We used a machine-learned model to estimate what the named method would give for every value below; these are not calculations or measurements. Some random noise has been added.

Turning to a pair of adjacent defects in SiGe comprising a vacancy on the Ge sublattice and S occupying one Si site, the estimated HSE06 binding energy (separated minus paired, all defects neutral) amounts to 2.6 eV.
Within the estimated HSE06 approximation, the pair binding energy (neutral charge states, negative if unbound) for zinc-blende ZnTe with the S interstitial sitting right next to a single Pd atom replacing Zn takes the value about 2.36 eV.
The estimated HSE06 data give the pairing energy (isolated neutral defects minus neutral pair, positive if bound) for anatase TiO2 with the F-on-O substitution sitting right next to an empty O lattice site as about -0.5 eV.
For a substitutional Ti atom as a nearest neighbour of Cd on a host lattice site in germanium (remark: all defects neutral), estimated HSE06 gives the binding energy as 0.5 eV.
Applied to In(101) bonded to rock salt-type LiF(110) with 3.7 atoms/nm² of Si in between (remark: this method failed a lab check: a work of adhesion's change between two substrates), estimated r2SCAN+rVV10 gives the work of separation (relaxed, with the impurity staying on whichever surface gives the lower energy) as about 0.6 J/m2.
In the estimated r2SCAN description of the LaGe/Si(110) heterointerface hosting one Nb atom in an interstitial position (remark: an idealized interface), the segregation energy (final minus initial energy as the dopant leaves the semiconductor interior for the best interface site) is -2.8 eV.
